{"compound": "Cs3InBi2", "space_group": "Ibam", "method": "ML-r2SCAN+rVV10 and PBEsol+U", "electronic permittivity": 9.3}
{"compound": "potassium silver vanadium selenide KAg₂VSe₄", "space_group": "No. 40", "method": "ML-DFT-HSE06", "electronic permittivity": 5.73}
{"compound": "AsBBaS₄", "space_group": "No. 62", "method": "ML-DFT-HSE06", "electronic permittivity": 4.91}
{"compound": "Ac₂BiS₃Sc₃Se₆", "space_group": "No. 51", "method": "ML-DFT-r2SCAN", "electronic permittivity": 8.8}
{"compound": "silver magnesium indium selenide AgMgInSe₃", "space_group": "No. 81", "method": "ML-DFT-r2SCAN", "electronic permittivity": 6.24}
{"compound": "Li5Cr2V3O10", "space_group": "P-1", "method": "ML-DFT-HSE06", "electronic permittivity": 4.58}
{"compound": "cesium titanium hafnium oxide Cs₂TiHf₃O₉", "space_group": "No. 176", "method": "ML-DFT-r2SCAN", "electronic permittivity by r2SCAN": 3.68}
{"compound": "silver tantalum selenide Ag₃TaSe₄", "space_group": "No. 215", "method": "ML-DFT-HSE06", "electronic permittivity": 4.80}
{"compound": "Li9CrInN6", "space_group": "P2", "method": "ML-DFT-HSE06", "electronic permittivity": 5.33}
{"compound": "CrH2C4PO4", "space_group": "Cmce", "method": "ML-DFT-HSE06", "electronic permittivity": 2.84}
{"compound": "neodymium calcium tin oxide Nd₂CaSnO₆", "space_group": "No. 14", "method": "ML-DFT-HSE06", "electronic permittivity": 3.83}
{"compound": "KPSb₂Sn₂", "space_group": "No. 186", "method": "ML-DFT-r2SCAN", "electronic permittivity by r2SCAN": 11.6}